Estimates for ideal, clean interfaces

We ran ML-r²SCAN+rVV10 on P63/m Nb3Te4(10-10) on P21/c Pd7Se2(001) and found that its ideal work of separation (W_sep) is 1.9 J m-2.

When HfSiS(001) [P4/nmm] on Nb5Ge3(110) [I4/mcm] is calculated with ML-r²SCAN+rVV10, the ideal work of separation (W_sep) is 1.94 J m-2.

We ran ML-r²SCAN+rVV10 on I-43d Y2C3(100) on Fm-3m NaCl(100) (remark: this method failed a lab check: work of separation) and found that its ideal work of separation (W_sep) is 0.51 J m-2.

We ran ML-r²SCAN+rVV10 on Ir2P(110) [Fm-3m] on W(100) [Im-3m] and found that its ideal work of separation (W_sep) is 5.15 J m-2.

When Mo2C(101) [Pbcn] on MoGe2(001) [Pnma] is calculated with ML-r²SCAN+rVV10, the ideal work of separation (W_sep) is 4.29 J m-2.

We ran ML-r²SCAN+rVV10 on Nb5Te4(100) [I4/m] on Lu2Ti2O7(110) [Fd-3m] (remark: this method failed a lab check: work of separation) and found that its ideal work of separation (W_sep) is 0.89 J m-2.

When Al(111) [Fm-3m] on TaTe4(110) [P4/mcc] is calculated with ML-r²SCAN+rVV10, the ideal work of separation (W_sep) is 0.73 J m-2.

When CaTiO3(010) [Pnma] on MgTe(11-20) [P63mc] is calculated with ML-r²SCAN+rVV10, the ideal work of separation (W_sep) is 0.92 J m-2.

We ran ML-r²SCAN+rVV10 on NbAs(001) [I41md] on HoMg(100) [Pm-3m] and found that its ideal work of separation (W_sep) is 3.42 J m-2.

When Nb3S4(11-20) [P63/m] on Cu(111) [Fm-3m] is calculated with ML-r²SCAN+rVV10, the ideal work of separation (W_sep) is 1.31 J m-2.

When Ir(001) on OsB2(110) (ruthenium diboride structure) is calculated with ML-r²SCAN+rVV10 (remark: this method has passed no lab check, and failed one on pairs that react), the separation work is 5.05 J m-2.

When V5Si3(100) [I4/mcm] on NaBr(100) [Fm-3m] is calculated with ML-r²SCAN+rVV10 (remark: this method failed a lab check: work of separation), the ideal work of separation (W_sep) is 0.68 J m-2.

We ran ML-r²SCAN+rVV10 on P63/mmc ScTe(10-11) on Fm-3m MgSe(100) (remark: this method failed a lab check: work of separation) and found that its ideal work of separation (W_sep) is 0.7 J m-2.

When Ce(111) on MoSi2(110) (molybdenum disilicide structure) is calculated with ML-r²SCAN+rVV10 (remark: this method has passed no lab check, and failed one on pairs that react), the separation work is 2.93 J m-2.

When Pd16S7(110) [I-43m] on Ag2F(01-11) [P-3m1] is calculated with ML-r²SCAN+rVV10, the ideal work of separation (W_sep) is 1.8 J m-2.

When Pnma Ni2Si(001) on Fm-3m AgBr(110) is calculated with ML-r²SCAN+rVV10 (remark: this method failed a lab check: work of separation), the ideal work of separation (W_sep) is 1.43 J m-2.